Estimated by a model fitted to DFT

Within surrogate HSE06, a complex of titanium replacing a gallium atom and substitutional tungsten on the gallium sublattice in β-Ga2O3 is found to have a binding energy for Ti_Ga(+1) + W_Ga(+3) → Ti_Ga–W_Ga(+4) of -0.96 eV. The Ag_Si-Sb_Si pair in silicon was studied in ML-predicted HSE06 (remark: shallow levels aren't counted), where its ε(+1/0) above the valence band maximum equals 0.35 eV. Within surrogate HSE06, substitutional Ni on the Ga site in the first coordination shell of C substituting for As in zinc-blende GaAs is found to have a E_B (neutral) of -0.11 eV. Within estimated HSE06, substitutional La on the In sublattice next to an In vacancy in zinc-blende InP is found to have a complex binding energy, La_In(0) + v_In(-1) → La_In–v_In(-1) of 0.47 eV. C(i) [0] in wurtzite ZnO was studied in ML-r2SCAN, where its kinetic barrier to long-range diffusion equals 1.51 eV. Within ML-predicted HSE06, the Y-on-Zr substitution and Ga substituting for O on neighbouring sites in monoclinic ZrO2 is found to have a charge-neutral pair binding energy of 2.95 eV. Within ML-HSE06, a complex of Be on the Sn site and Re replacing a Sn atom in litharge-type SnO is found to have a binding energy (positive if they attract) (Be_Sn(0) + Re_Sn(+2) → Be_Sn–Re_Sn(+2)) of 0.66 eV. Mn substituting for Y next to one K atom in place of a host Y atom in bixbyite Y2O3 was studied in surrogate HSE06, where its binding energy of the -1 complex equals 1.12 eV. Within ML-predicted HSE06, the Y_Ga-Cr_i pair in wurtzite GaN in P63mc is found to have a binding energy associated with Y_Ga(0) + Cr_i(+3) → Y_Ga–Cr_i(+3) of 0.23 eV. Within ML-predicted HSE06, Br substituting for O as a nearest neighbour of interstitial K in bromellite (BeO) (remark: shallow levels aren't counted) is found to have a E(+2/0) − E_VBM of 6.96 eV. Within ML-HSE06, a complex of an extra, interstitial Co atom and an extra, interstitial H atom in 3C-SiC in F-43m (remark: shallow levels aren't counted) is found to have an energy of the +1/0 transition above the valence band top of 1.24 eV. Within ML-HSE06, the first-neighbour pair formed by Zr occupying one Si site and Cu at a site normally held by Si in HfSiO4 in I41/amd (remark: shallow levels aren't counted) is found to have a transition level for -2/-3 relative to the VBM of 3.78 eV.